Estimates, from a fitted model

# ML-estimated mean atomic volume [Å³]
ThTi2Cl2 is 21.6
Rb5.7Cs0.3U3Sb2P8S32 is 27.5
Sr3U3Si7SeS25 is 23.9
NpSn2 is 25.9
UInSe2 is 26.1
MnNi(SThN)4 is 17.47
Th2S0.6Ru5.4C5 (P4/mbm, no. 127) is 13.52
Na10U2P2O13 is 13.12
U5B24Ti10 is 10.35
ThTeSeO7 (P21/c) is 14.82
NpSe0.1S0.9 is 22.4
CsZrNpTe5 is 34.7
Sr2Na2USe4O2 (P-1, no. 2) is 23.6
PuTa2TlS7 is 22.9
U0.97Te1.25S0.75 is 25.6
ThTiS4 is 21.2
TbHUO5 is 13.19
Cs15PaAu9O8 is 31.7
ThGeAu3 is 20.1
RbNpF6 is 17.38
ThGe3H4O10 is 11.59
AmAs is 25.6
InIr2U2 is 21.0
NpBr0.2Cl3.8 is 25.7